(20$\bar{1}$)-oriented monoclinic TiTa$_2$Te$_6$ surface (Cm); ML-r2SCAN; surface energy 0.09 J/m2